Estimated by a model fitted to DFT

When the tetragonal ruthenium dioxide (110)/cubic iron monosilicide (100) interface is calculated with ML-r²SCAN+rVV10 (remark: this method failed a lab check: work of separation), the work per unit area to separate the interface into two free surfaces is 2.92 J/m2. We ran ML-r²SCAN+rVV10 on the orthorhombic hafnium digermanide (010)/rhombohedral KErTe2 (11-20) interface (remark: this method failed a lab check: work of separation) and found that its work per unit area to separate the interface into two free surfaces is 0.96 J/m2. We ran ML-r²SCAN+rVV10 on the iridium (111)/ζ-Fe2N-type ditungsten carbide (101) interface (remark: this method has passed no lab check, and failed one on pairs that react) and found that its reversible work per unit area to separate the interface into two free surfaces is 4.71 J/m2. We ran ML-r²SCAN+rVV10 on the potassium (110)/rock salt-type magnesium oxide (001) interface (remark: this method failed a lab check: a work of adhesion's change between two substrates) and found that its reversible work per unit area to separate the interface into two free surfaces is 0.23 J/m2. When Pm-3n Nb3Sn(110) on Cmcm NaAlF4(010) is calculated with ML-r²SCAN+rVV10 (remark: this method failed a lab check: work of separation), the work per unit area to separate the interface into two free surfaces is 0.48 J/m2. When the tantalum (110)/scheelite-type barium tungstate (001) interface is calculated with ML-r²SCAN+rVV10 (remark: this method failed a lab check: a work of adhesion's change between two substrates), the reversible work per unit area to separate the interface into two free surfaces is 1.68 J/m2. When the aluminum (001)/orthorhombic perovskite-type calcium zirconate (001) interface is calculated with ML-r²SCAN+rVV10 (remark: this method failed a lab check: a work of adhesion's change between two substrates), the reversible work per unit area to separate the interface into two free surfaces is 1.37 J/m2. When the cubic lithium (100)/trigonal CaZn2P2 (0001) interface is calculated with ML-r²SCAN+rVV10 (remark: this method failed a lab check: work of separation), the work per unit area to separate the interface into two free surfaces is 1.42 J/m2. When Fm-3m DyH2(110) on P21/c TaON(100) is calculated with ML-r²SCAN+rVV10 (remark: this method failed a lab check: work of separation), the work per unit area to separate the interface into two free surfaces is 1.73 J/m2. When P21/c Pd7Se2(001) on Cmcm HfGe2(010) is calculated with ML-r²SCAN+rVV10, the work per unit area to separate the interface into two free surfaces is 3.08 J/m2. When the orthorhombic niobium monoboride (111)/monoclinic PbTi3O7 (100) interface is calculated with ML-r²SCAN+rVV10 (remark: this method failed a lab check: work of separation), the work per unit area to separate the interface into two free surfaces is 1.67 J/m2. When P6/mmm AlB2(0001) on Immm Ti3B4(001) is calculated with ML-r²SCAN+rVV10, the work per unit area to separate the interface into two free surfaces is 4.04 J/m2. We ran ML-r²SCAN+rVV10 on the orthorhombic platinum monogermanide (001)/cubic FeCo (110) interface and found that its work per unit area to separate the interface into two free surfaces is 2.88 J/m2. We ran ML-r²SCAN+rVV10 on CuPd(110) on W2B(101) (CuAl2 structure) (remark: this method has passed no lab check, and failed one on pairs that react) and found that its reversible work per unit area to separate the interface into two free surfaces is 4.31 J/m2. We ran ML-r²SCAN+rVV10 on the orthorhombic AgCd2GaS4 (100)/hexagonal cadmium selenide (10-10) interface and found that its work per unit area to separate the interface into two free surfaces is 0.47 J/m2. When CuPd(110) on BaO-ended BaTiO3(001) (cubic perovskite structure) is calculated with ML-r²SCAN+rVV10 (remark: this method failed a lab check: a work of adhesion's change between two substrates), the reversible work per unit area to separate the interface into two free surfaces is 0.85 J/m2.